| formula | symmetry | system | functional | remark | result |
|---|---|---|---|---|---|
| Ag2VF6 | Pnma | - | ML-r2SCAN+rVV10 | - | bulk modulus B 46 GPa |
| Sn2FeRh4Si4 | Fmmm | - | ML-r²SCAN | - | plasma frequency 2.9 eV |
| La4Rh3/AlGaSb2 (110) Schottky contact | - | - | ML-r2SCAN with HSE06 band edges | this method failed a lab check | E_c − E_F at the interface 0.3 eV |
| AlGaTe2 | Cm | - | ML-r2SCAN+rVV10 | - | m_e* 0.4 mₑ |
| amorphous Sn37Zn37Hf26 oxide | - | - | ML-r²SCAN | a learned potential made the glass | zero-frequency dielectric constant 16 |
| Be3Zr12Nd6O11 | P-6m2 | - | ML-HSE | 4f levels left out | estimated E_g 0.0 eV |
| Ba4Ag2Ca5 | P2/m | - | ML-r²SCAN | - | estimated E_g 0.0 eV |
| NbCd6Ga3AgTe16Au5 | P-1 | - | ML-r2SCAN and r2SCAN+rVV10 | - | clamped-ion dielectric permittivity ε(∞) 11 |
| RuBi12O20 | I23 | - | ML-HSE | - | clamped-ion dielectric permittivity ε(∞) 5.9 |
| 1L-α-In2Se3 (tetrahedral In down)/ZrC (100) interface | - | - | ML-r2SCAN+rVV10 | - | unrelaxed separation energy per unit area 0.4 J m⁻² |
| AlInBeTe4(101) surface | I-4 | - | ML-r2SCAN+rVV10 | - | surface energy γ 0.6 J m⁻² |
| a-HfO2 with a MnSc overlayer | - | - | ML-r²SCAN | a learned potential made the glass; this method failed a lab check | gate electrode EWF 3.3 eV |
| monolayer HfSe2 on Ru(10-11) | - | - | ML-r2SCAN+rVV10 | - | unrelaxed separation energy per unit area 1.5 J m⁻² |
| cesium tetrafluoroborate | Pnma | H interstitial, growth conditions giving the lowest defect formation energy | ML-r2SCAN with HSE06 band edges | further charges may be stable | formation energy for E_F in the middle of the band gap 1.5 eV |
| LaRh3/AlGaSb2 (001) Schottky contact | - | - | ML-r²SCAN | - | specific interfacial energy -0.5 J m⁻² |
| Pd3B/SiGe (110) Schottky contact | - | - | ML-r2SCAN with HSE06 band edges | this method failed a lab check | E_c − E_F at the interface 0.7 eV |
| amorphous Al19.1Mg12.6Si9O59.3 | - | - | ML-r²SCAN | a learned potential made the glass | estimated E_g (with band tails) 4.1 eV |
| Bi4AgBa3O12 | Im-3m | - | ML-r²SCAN | - | elastic shear modulus 67 GPa |
| antiperovskite AlTi3N(111) surface | - | - | ML-r²SCAN | - | electron work function 4.6 eV |
| Zn3Pd6Sr2 | P-62m | - | ML-r²SCAN | - | E_f -0.6 eV/atom |
| TiRe/Si (100) Schottky contact, with C segregated at the interface | - | - | ML-r2SCAN with HSE06 band edges | this method failed a lab check | E_c − E_F at the interface 0.3 eV |
| amorphous Ge39Ga11Se38S12 | - | - | ML-r2SCAN+D3 | a learned potential made the glass | formation energy per atom -0.2 eV/atom |
| GaSbTe | P2_1/m | - | ML-r²SCAN | - | elastic shear modulus 11 GPa |
| W (110) coating on YOF (0001) | - | - | ML-r2SCAN+rVV10 | this method failed a lab check | interfacial work of separation 0.6 J m⁻² |
| Zn4ZrY(101) surface | Pmmm | - | ML-r²SCAN | - | meta-GGA (r2SCAN) adsorption energy for *H -0.8 eV |
| MnRb2H5(001) surface | P4/mmm | from the bulk band edges | ML-HSE | - | VBM depth below vacuum 3.2 eV |
| SrMg2(SbO4)2 | R-3 | - | ML-HSE | - | estimated E_g 4.6 eV |
| WLa2O6 | P2_1/c | - | ML-r2SCAN+U | - | hole effective mass m_h* 6 mₑ |
| NiAuBi4 | C2/m | - | ML-r2SCAN+rVV10 | - | plasma frequency 5.1 eV |
| MoP2 (010) (Cmc2_1)/LiH (100) (Fm-3m) Schottky contact | - | - | ML-r2SCAN+rVV10 with HSE06 band edges | this method failed a lab check | E_c − E_F at the interface 3.0 eV |
| TiCrF7(010) surface | C222_1 | - | ML-r2SCAN+U+rVV10 | - | VBM depth below vacuum 9.0 eV |
| ZnCd3Se4 | P-43m | at a temperature of 300 K | ML-r2SCAN+rVV10 | - | isotopically pure lattice thermal conductivity 5 W m⁻¹ K⁻¹ |